Machine-learning estimates, not calculations

* monoclinic HfO2 (space group P21/c), Li on Hf's site next to S on O's site: ML-estimated HSE06 binding energy (positive if they attract) (between neutral defects) 4.7 eV
* wurtzite GaN, Be-vacancy pair (Be_i–V_N): estimated HSE06 binding energy (positive if they attract) (Fermi level at mid-gap) -0.4 eV